Approximate values from a learned model for real and hypothetical materials (not calculations).

monoclinic Cs2Na3Tc2AuCl14 (Cc) by ML-r²SCAN+rVV10 and r²SCAN -> hole polaron mass 10.7 m_e